ML-HSE06+SOC gives GaAs0.625P0.375/GaAs0.6875P0.3125 on GaAs(001) (remark: this method failed a lab check) a valence band offset (GaAs0.625P0.375 relative to GaAs0.6875P0.3125) of -0.02 eV. ML-HSE06+SOC gives In0.3125Ga0.6875As0.8125Sb0.1875/Zn0.3125Mg0.6875Se on InP(110) (remark: this method failed a lab check) a valence band offset (In0.3125Ga0.6875As0.8125Sb0.1875 relative to Zn0.3125Mg0.6875Se) of 1.80 eV. ML-HSE06+SOC predicts that a Ga0.8125In0.1875As/Al0.3125In0.6875As heterostructure, pseudomorphic on In0.25Al0.75As0.75Sb0.25(001) (remark: this method failed a lab check) has a valence band offset (In0.1875Ga0.8125As relative to In0.6875Al0.3125As) of 0.23 eV. ML-HSE06+SOC predicts that a MgS0.125Se0.625Te0.25/Al0.5Ga0.5As0.75Sb0.25 heterostructure, pseudomorphic on In0.75Al0.25P(110) (remark: this method failed a lab check) has a valence band offset (MgS0.125Se0.625Te0.25 relative to Al0.5Ga0.5As0.75Sb0.25) of -1.30 eV. ML-HSE06+SOC predicts that a GaP/GaAs heterostructure, pseudomorphic on AlP(001) (remark: this method failed a lab check) has a valence band offset (GaP relative to GaAs) of -0.68 eV. ML-HSE06+SOC predicts that a GaSb0.125As0.875/In0.6875Al0.3125As0.875Sb0.125 heterostructure, pseudomorphic on GaAs0.375Sb0.625(001) (remark: this method failed a lab check) has a valence band offset (GaAs0.875Sb0.125 relative to In0.6875Al0.3125As0.875Sb0.125) of 0.24 eV. ML-HSE06+SOC gives an In0.4375Al0.0625Ga0.5As/Ga0.25In0.75As heterostructure, pseudomorphic on Al0.25Ga0.75Sb(110) (remark: this method failed a lab check) a valence band offset (In0.4375Al0.0625Ga0.5As relative to In0.75Ga0.25As) of 0.05 eV. ML-HSE06+SOC predicts that CdTe/Zn0.3125Cd0.6875Te on Zn0.125Cd0.875Te(001) (remark: this method failed a lab check) has a valence band offset (CdTe relative to Zn0.3125Cd0.6875Te) of -0.02 eV. ML-HSE06+SOC gives a Ge/In0.3125Al0.5Ga0.1875P heterostructure, pseudomorphic on Al0.5625Ga0.4375P(001) (remark: this method failed a lab check) a valence band offset (Ge relative to In0.3125Al0.5Ga0.1875P) of 1.45 eV. ML-HSE06+SOC gives a GaAs/In0.1875Ga0.8125P0.8125Sb0.1875 heterostructure, pseudomorphic on AlAs0.9375P0.0625(001) (remark: this method failed a lab check) a valence band offset (GaAs relative to In0.1875Ga0.8125P0.8125Sb0.1875) of 0.05 eV. ML-HSE06+SOC predicts that ZnS0.4375Se0.5625/Al0.75Ga0.25As on ZnS0.5Se0.5(001) (remark: this method failed a lab check) has a valence band offset (ZnS0.4375Se0.5625 relative to Al0.75Ga0.25As) of -0.93 eV. ML-HSE06+SOC predicts that a GaSb/InP0.8125As0.1875 heterostructure, pseudomorphic on InP(110) (remark: this method failed a lab check) has a valence band offset (GaSb relative to InAs0.1875P0.8125) of 1.18 eV. ML-HSE06+SOC predicts that a Ga0.5In0.5P/GaP0.5As0.5 heterostructure, pseudomorphic on Ge(110) (remark: this method failed a lab check) has a valence band offset (In0.5Ga0.5P relative to GaAs0.5P0.5) of -0.29 eV. ML-HSE06+SOC predicts that an AlP/Ge0.875Si0.125 heterostructure, pseudomorphic on Al0.0625Ga0.9375P(001) (remark: this method failed a lab check) has a valence band offset (AlP relative to Si0.125Ge0.875) of -1.82 eV. ML-HSE06+SOC gives an InAs/Cd0.6875Hg0.3125Se heterostructure, pseudomorphic on GaSb(001) (remark: this method failed a lab check) a valence band offset (InAs relative to Hg0.3125Cd0.6875Se) of 0.51 eV. ML-HSE06+SOC gives an InAs/Ga0.8125Al0.1875Sb heterostructure, pseudomorphic on In0.125Al0.875As(001) (remark: this method failed a lab check) a valence band offset (InAs relative to Al0.1875Ga0.8125Sb) of -0.67 eV.